Output of a DFT surrogate for materials that may not exist

orthorhombic Cu3Au4Ga intermetallic (Cmmm) | ML-r2SCAN meta-GGA | imaginary part of the interband dielectric function at 3 eV: 8.6
trigonal tantalum niobium bismuth oxide (Ta3NbBi4O16) (P3) | ML-r2SCAN meta-GGA | hole-polaron binding energy Eb: 265 meV